Machine-learning estimates, not calculations

{"formula": "α-V3S(100) covered by hexagonal HfB2(10-11)", "xc": "ML-estimated r2SCAN+rVV10", "ideal work of separation (W_sep) [J m-2]": 3.84}
{"formula": "cubic ScS(100) covered by cubic ZrB12(111)", "xc": "ML-estimated r2SCAN+rVV10", "ideal work of separation (W_sep) [J m-2]": 3.09}
{"formula": "P63/m Nb3S4(11-20) on I4/m Nb21S8(100)", "xc": "ML-estimated r2SCAN+rVV10", "ideal work of separation (W_sep) [J m-2]": 2.23}
{"formula": "TiO2(101) (I4_1/amd) covered by monoclinic YTaO4(001)", "xc": "ML-estimated r2SCAN+rVV10", "ideal work of separation (W_sep) [J m-2]": 1.3}
{"formula": "hexagonal GaN(11-20) covered by cubic YbHg(110)", "xc": "ML-estimated r2SCAN+rVV10", "remark": "this method failed a lab check: work of separation", "ideal work of separation (W_sep) [J m-2]": 1.63}
{"formula": "tetragonal Cu2CdSnS4(001) covered by monoclinic NdS2(010)", "xc": "ML-estimated r2SCAN+rVV10", "ideal work of separation (W_sep) [J m-2]": 0.81}
{"formula": "P6/mmm NdGa2(10-12) on I41/amd Mo2N(001)", "xc": "ML-estimated r2SCAN+rVV10", "ideal work of separation (W_sep) [J m-2]": 2.72}
{"formula": "cubic KMgF3(100) covered by cubic V3Ge(110)", "xc": "ML-estimated r2SCAN+rVV10", "remark": "this method failed a lab check: work of separation", "ideal work of separation (W_sep) [J m-2]": 1.05}